crystal; space group; method; static dielectric constant
IrSb(VO4)3; P1; ML-r²SCAN and HSE06; 11.2